These calculated values have been blurred a little, so none is exact

approximate HSE06 gives Si on Hf's site next to Sr on Hf's site in HfO2 in Pca21 (remark: the host may rearrange around Si_Hf–Sr_Hf(0)) a binding energy (positive if they attract) (between neutral defects) of 1.62 eV.